Surrogate-model predictions

formula	theory	remark	result
Fd-3m YIr2(111) on R-3c GaF3(0001)	ML-r2SCAN+rVV10	this method failed a lab check: work of separation	interface separation energy 3.02 J/m^2
cubic CoSi2 (111)/trigonal MgI2 (0001) interface	ML-r2SCAN+rVV10	this method failed a lab check: work of separation	interface separation energy 0.34 J/m^2
Pmmn Ag3Sn(001) on Pm-3m SrTiO3(100)	ML-r2SCAN+rVV10	this method failed a lab check: work of separation	interface separation energy 0.75 J/m^2
tetragonal YSi2 (103)/hexagonal Pm (0001) interface	ML-r2SCAN+rVV10	-	interface separation energy 2.31 J/m^2
CuZn(110) on LaOCl(001) (matlockite structure)	ML-r2SCAN+rVV10	this method failed a lab check: a work of adhesion's change between two substrates	work of interfacial separation per unit area 0.4 J/m^2
trigonal ZrTe2 (0001)/rhombohedral SrCN2 (11-20) interface	ML-r2SCAN+rVV10	this method failed a lab check: work of separation	interface separation energy 0.36 J/m^2
ZnO (10−10) with a Hf (0001) overlayer	ML-r2SCAN+rVV10	this method failed a lab check: a work of adhesion's change between two substrates	work of interfacial separation per unit area 2.93 J/m^2
orthorhombic Sr2Si (100)/TiO2 (101) (I41/amd) interface	ML-r2SCAN+rVV10	-	interface separation energy 1.38 J/m^2
Fm-3m Yb(111) on I4/mcm Ni2B(101)	ML-r2SCAN+rVV10	-	interface separation energy 3.4 J/m^2
tetragonal Rb2CaH4 (001)/trigonal SiO2 (10-11) interface	ML-r2SCAN+rVV10	-	interface separation energy 0.79 J/m^2
bcc Ta (110)/zircon-type YVO4 (110) interface	ML-r2SCAN+rVV10	this method failed a lab check: work of separation	interface separation energy 2.2 J/m^2
orthorhombic Pb2OClF (010)/cubic BaO (100) interface	ML-r2SCAN+rVV10	-	interface separation energy 0.33 J/m^2
orthorhombic LaYO3 (001)/monoclinic NdSe2 (100) interface	ML-r2SCAN+rVV10	-	interface separation energy 1.15 J/m^2
defect chalcopyrite ZnIn2Se4 (100)/cubic LaN (100) interface	ML-r2SCAN+rVV10	-	interface separation energy 0.52 J/m^2
rock-salt KI (110)/rhombohedral KPrS2 (10-14) interface	ML-r2SCAN+rVV10	-	interface separation energy 0.29 J/m^2
tetragonal CuInSe2 (110)/cubic TiCoSb (110) interface	ML-r2SCAN+rVV10	-	interface separation energy 2.03 J/m^2
hexagonal WSe2 (0001)/rhombohedral ZnGeO3 (0001) interface	ML-r2SCAN+rVV10	-	interface separation energy 0.49 J/m^2
pyrochlore Ca2Ta2O7 (110)/cubic Ge (111) interface	ML-r2SCAN+rVV10	-	interface separation energy 0.68 J/m^2
tetragonal Na2HgO2 (001)/orthorhombic Si2CN4 (100) interface	ML-r2SCAN+rVV10	-	interface separation energy 1.15 J/m^2
hexagonal ZrB2 (10-11)/rhombohedral Sr2NBr (10-14) interface	ML-r2SCAN+rVV10	this method failed a lab check: work of separation	interface separation energy 0.89 J/m^2
trigonal Ti2O (01-11)/hexagonal BaNiO3 (10-10) interface	ML-r2SCAN+rVV10	this method failed a lab check: work of separation	interface separation energy 3.59 J/m^2